Estimates from a network trained on simulations for possibly hypothetical materials:

Crystal; Symmetry; Theory; E_coh per atom [eV/atom]
MgSe; P-3m1; ML-r2SCAN; 3.52
TmRh6Si4; P-6m2; ML-r2SCAN; 6.13
BaGa2Te2S6; P-1; ML-r2SCAN+rVV10; 3.66
CsLuO2; P63/mmc; ML-r2SCAN; 5.55
Sr2AsO3N; Pnma; ML-r2SCAN; 4.87
MnCoTeSe; P42nm; ML-r2SCAN; 3.59
Y3AlPd12; P-6m2; ML-r2SCAN; 4.84
AgMgAlTe3; Pnn2; ML-r2SCAN; 3.08